Properties predicted by machine learning for materials that may not exist (not calculations):

NbTiZrCsO7 [I-42d, no. 122]
functional: ML-r2SCAN meta-GGA
predicted band gap: 3.32 eV

UIn2GaW2N9 [P-1], temperature: 300
functional: ML-r2SCAN meta-GGA
average LTC at 300 K excluding isotope scattering, from r2SCAN Boltzmann transport calculations: 6.3 W m-1 K-1

amorphous Zr79Co9P4W8
functional: ML-r2SCAN meta-GGA
remark: a learned potential made the glass
mass density: 7.40 g/cm3

CaSr2BN3 [P4/mmm, no. 123], La_Ca center, in the growth that favours it most
functional: ML-r2SCAN with HSE06 band edges
remark: further charges may be stable
energy of defect formation with the Fermi level at the gap centre: -0.26 eV

Mo4Tl2O13 [Pnma, no. 62], at 300 K
functional: ML-r2SCAN+U
isotopically pure lattice thermal conductivity: 0.93 W m-1 K-1

cubic double perovskite IrYBa2O6 (211) surface
functional: ML-r2SCAN meta-GGA
E_surf: 1.44 J/m²

NiHfSb [F-43m, no. 216]
functional: ML-r2SCAN meta-GGA
B0: 142 GPa

NbRhTe4 bilayer
functional: ML-r2SCAN+rVV10
remark: this method failed a lab check
ideal work of separation: 0.367 J/m²